NiZr2Pt6 [P-62m, No. 189] by ML-DFT (r2SCAN) => plasma frequency along the direction where it is lowest 2.83 eV
Ba2BeGe [R3m, No. 160] by ML-r2SCAN+rVV10 => plasma frequency along the direction where it is lowest 0.70 eV
Pt2MnAl [I4/mmm] by ML-DFT (r2SCAN) => plasma frequency along the direction where it is lowest 4.06 eV
Na2Ga [Pmn21] by ML-DFT (r2SCAN) => plasma frequency along the direction where it is lowest 1.21 eV
Ta2W4Nb [R3] by ML-DFT (r2SCAN) => plasma frequency along the direction where it is lowest 6.22 eV
Pd2AuGe [Cmcm] by ML-DFT (r2SCAN) => plasma frequency along the direction where it is lowest 4.53 eV
TaCr2O6 [P-31m, No. 162] by ML-r2SCAN+U => plasma frequency along the direction where it is lowest 1.28 eV
Mg8InGe7Bi16 [Cm] by ML-r2SCAN+rVV10 => plasma frequency along the direction where it is lowest 1.27 eV
HfZr2CoRu2Al3 [Amm2, No. 38] by ML-DFT (r2SCAN) => plasma frequency along the direction where it is lowest 2.15 eV
K10Mg8GaSi [P4/mmm] by ML-DFT (r2SCAN) => plasma frequency along the direction where it is lowest 1.63 eV
Ca2LaRh9 [R-3m] by ML-DFT (r2SCAN) => plasma frequency along the direction where it is lowest 2.97 eV
Ca2AlAg [P21/m] by ML-DFT (r2SCAN) => plasma frequency along the direction where it is lowest 2.41 eV
Nb6VRh [I4/mmm, No. 139] by ML-DFT (r2SCAN) => plasma frequency along the direction where it is lowest 4.19 eV
LuPd4Ge2 [P42/mnm, No. 136] by ML-DFT (r2SCAN) => plasma frequency along the direction where it is lowest 3.63 eV
Ca2Cu3Au5 [P-4m2, No. 115] by ML-DFT (r2SCAN) => plasma frequency along the direction where it is lowest 4.23 eV
Y5Si2S [I4/mcm, No. 140] by ML-DFT (r2SCAN) => plasma frequency along the direction where it is lowest 1.82 eV
SrGe11V [P21/m, No. 11] by ML-DFT (r2SCAN) => plasma frequency along the direction where it is lowest 0.83 eV
LaNb2Ru2 [I4/mmm, No. 139] by ML-DFT (r2SCAN) => plasma frequency along the direction where it is lowest 3.28 eV
YbPt5 [P6/mmm, No. 191] by ML-DFT (r2SCAN) => plasma frequency along the direction where it is lowest 4.08 eV
BaIn2Al2 [I4/mmm, No. 139] by ML-DFT (r2SCAN) => plasma frequency along the direction where it is lowest 2.49 eV
ZnMgCo [Pnma, No. 62] by ML-DFT (r2SCAN) => plasma frequency along the direction where it is lowest 2.09 eV
CeIrSr [P-62m] by ML-DFT (r2SCAN) => plasma frequency along the direction where it is lowest 1.45 eV
RuRhNbZn [Pmmm] by ML-DFT (r2SCAN) => plasma frequency along the direction where it is lowest 2.58 eV
Ca2FePt3 [R-3m, No. 166] by ML-DFT (r2SCAN) => plasma frequency along the direction where it is lowest 3.21 eV
Sc2PdPt [P4/mmm] by ML-DFT (r2SCAN) => plasma frequency along the direction where it is lowest 6.27 eV
YGa2Ni [Pnma, No. 62] by ML-DFT (r2SCAN) => plasma frequency along the direction where it is lowest 2.61 eV
Y2Au5Zn5 [Pmmm, No. 47] by ML-DFT (r2SCAN) => plasma frequency along the direction where it is lowest 4.62 eV
TaRu5As4 [P4/mmm] by ML-DFT (r2SCAN) => plasma frequency along the direction where it is lowest 2.87 eV
Sc3ThN2 [C2/m, No. 12] by ML-DFT (r2SCAN) => plasma frequency along the direction where it is lowest 1.44 eV
Sc5VPt6 [Immm, No. 71] by ML-DFT (r2SCAN) => plasma frequency along the direction where it is lowest 3.32 eV
Ni5Si3 [P63/mcm] by ML-DFT (r2SCAN) => plasma frequency along the direction where it is lowest 3.29 eV
AuSn2S2 [C2/m, No. 12] by ML-r2SCAN+rVV10 => plasma frequency along the direction where it is lowest 1.57 eV